orthorhombic Cd1 Ir2 O4 (Pnma); ML-HSE06 hybrid DFT; estimated energy band gap 1.9 eV
Zn2SnSiAs4 (I-4), Sb on Sn's site; ML-HSE06 hybrid DFT (remark: further charges may be stable); (+1/0) thermodynamic transition level above the valence band edge 1.2 eV
trigonal Au7 Ni2 (P3̄m1), (011̄1) slab; ML-r2SCAN meta-GGA; E_surf 1.0 J/m²
Th3As4 (I-43d); ML-HSE06 hybrid DFT; ion-clamped dielectric constant 19
Ge–Ge₀.₈₇₅Si₀.₁₂₅ heterointerface (substrate: Si₀.₇₅Ge₀.₂₅(001)); ML-HSE06 with spin–orbit coupling (remark: this method failed a lab check); conduction band offset (Si₀.₁₂₅Ge₀.₈₇₅ relative to Ge) -0.1 eV
triclinic Li1 O14 Pd3 Sr5 V1 (P1̄); ML-r2SCAN meta-GGA; hole eff. mass 5 m_0
CuIn/amorphous ZrO₂; ML-r2SCAN meta-GGA (remark: a learned potential made the glass); work of adhesion W_ad for rigid separation 0.4 J/m²
Pm3̄m CsPbCl₃(110)/R3̄m Sr₃V₂O₈(0001); ML-r2SCAN+rVV10 (remark: this method failed a lab check); work of separation per unit area 0.6 J/m²